Within ML-DFT-r2SCAN, C14H16N2S (P-1) is found to have a shear modulus of 4.54 GPa. Within ML-r2SCAN and r2SCAN+rVV10, SnGe3S4 (Pm) is found to have a static dielectric constant of 20.5. 1L MoSe2 covered by Si0.8Sc0.2O1.9 was studied in ML-r2SCAN with hybrid band edges (remark: a learned potential made the glass; this method failed a lab check), where its electron barrier equals 2.47 eV. Ga on Ca's site in Ca3Ga2P4 (C2/c) (in the growth that favours it most) was studied in ML-r2SCAN with HSE06 band edges (remark: further charges may be stable), where its formation energy with Fermi level in mid gap equals 1.54 eV. Within ML-r2SCAN with HSE06's shift, amorphous Ti80Al16Sc4 oxynitride with 20% N (remark: a learned potential made the glass; this method failed a lab check) is found to have an estimated Tauc gap of 3.42 eV. Within ML-DFT-r2SCAN, Bi2SnAgRb (I4/mmm) is found to have a bulk modulus of 30.6 GPa. 1L MoSe2/NiSi2(110) was studied in ML-r2SCAN+rVV10 with HSE06 band edges (remark: this method failed a lab check), where its electron barrier equals 0.99 eV. Sc2Ru3Sn (Cmmm) was studied in ML-DFT-r2SCAN, where its shear modulus equals 80 GPa.